Within ML-r2SCAN+rVV10 shifted to the HSE06 gap, Pd<sub>2</sub>RbS<sub>3</sub> (#166) is found to have an estimated onset above band gap of 0.05 eV. Within ML-r2SCAN+U shifted to the HSE06 gap, V<sub>2</sub>RaF<sub>6</sub> (#162) is found to have an estimated onset above band gap of 1.68 eV. Within ML-r2SCAN+rVV10 shifted to the HSE06 gap, UFrRb<sub>2</sub>Se<sub>4</sub> (#10) is found to have an estimated onset above band gap of 0.21 eV. Within ML-r2SCAN+rVV10 shifted to the HSE06 gap, silver tetrachloroaurate (#15) is found to have an estimated onset above band gap of 0.15 eV. Within ML-r2SCAN+rVV10 shifted to the HSE06 gap, PdTeO<sub>2</sub>Se (#11) is found to have an estimated onset above band gap of 0.53 eV. CuKBa<sub>2</sub>S<sub>2</sub>F<sub>2</sub> (#147) was studied in ML-r2SCAN shifted to the HSE06 gap, where its estimated onset above band gap equals 0.18 eV. Within ML-r2SCAN shifted to the HSE06 gap, Ba2BNbO6 (Fm-3m) is found to have an estimated onset above band gap of 0.37 eV. Ca<sub>2</sub>SrP<sub>2</sub> (#164) was studied in ML-r2SCAN+rVV10 shifted to the HSE06 gap, where its estimated onset above band gap equals 0.40 eV.